Ta7Ga3FeSi2Au (P3m1, trigonal)
functional: ML-r2SCAN
magnitude of the spin polarisation P at the Fermi energy: 0 %

AgRb2Br7 (I4/mmm, tetragonal)
functional: ML-r²SCAN+rVV10 shifted to the HSE06 gap
estimated optical absorption onset relative to Eg: 0.06 eV